crystal; space group; system; method; remark; result
fcc Au(110)/cubic FeRh(110) interface; -; -; ML-r2SCAN+rVV10; this method failed a lab check; W_sep 3.10 J m⁻²
orthorhombic Cd₉Au₄Te₁₁; Pmm2, No. 25; (010) face; ML-r2SCAN+rVV10; -; surface energy σ 0.34 J m⁻²
Sm₀.₇Ti₀.₃O₁.₂N₀.₃/GaN interface; -; -; ML-r2SCAN with hybrid band edges; "a learned potential made the glass; this method failed a lab check; 4f levels left out"; conduction-edge offset (insulator relative to the semiconductor) 1.11 eV
two-layer GaO(OH); -; -; ML-r2SCAN+rVV10; this method failed a lab check; work of separation W_sep 0.821 J m⁻²